Sr(111)/C-ended Ti3AlC(111)
functional: ML-r2SCAN+rVV10
remark: this method failed a lab check
reversible work per unit area to separate the interface into two free surfaces: 2.17 J/m2

Ag(001) on HfSi2(101) (C49 structure)
functional: ML-r2SCAN+rVV10
remark: this method failed a lab check
reversible work per unit area to separate the interface into two free surfaces: 2.12 J/m2

Cd(0001)/NiSi2(110)
functional: ML-r2SCAN+rVV10
remark: this method failed a lab check
reversible work per unit area to separate the interface into two free surfaces: 1.23 J/m2

Pd(001)/C49-type TiSi2(010)
functional: ML-r2SCAN+rVV10
remark: this method failed a lab check
reversible work per unit area to separate the interface into two free surfaces: 4.52 J/m2

La(111)/La-ended La2SiO5(010)
functional: ML-r2SCAN+rVV10
remark: this method failed a lab check
reversible work per unit area to separate the interface into two free surfaces: 1.31 J/m2

Tl(0001) on YAlO3(001) (orthorhombic perovskite structure)
functional: ML-r2SCAN+rVV10
remark: this method failed a lab check
reversible work per unit area to separate the interface into two free surfaces: 0.58 J/m2

Sb(0001)/ReB2(11−20)
functional: ML-r2SCAN+rVV10
remark: this method failed a lab check
reversible work per unit area to separate the interface into two free surfaces: 1.78 J/m2

CoAl(110) on NaTaO3(010) (orthorhombic perovskite structure)
functional: ML-r2SCAN+rVV10
remark: this method failed a lab check
reversible work per unit area to separate the interface into two free surfaces: 0.63 J/m2